Surrogate-model predictions

ML-predicted HSE06 run on α-quartz SiO2 (P3221), As on Si's site next to Na on Si's site (remark: shallow levels aren't counted) finished: charge transition level (+2/+1) below the conduction band minimum = 7.26 eV
ML-predicted HSE06 run on α-Al2O3 (R-3c), one Ca atom in place of a host Al atom immediately neighbouring substitutional Hf on the Al site finished: binding energy (positive if they attract) (Fermi level at mid-gap) = 0.72 eV